Machine-learning estimates, not calculations

* monoclinic HfO2 (space group P21/c), Cd on Hf's site next to Lu on Hf's site: ML-predicted HSE06 pairing energy for Cd_Hf⁰ + Lu_Hf⁰ ⇌ (Cd_Hf–Lu_Hf)⁰ (positive = bound) 0.84 eV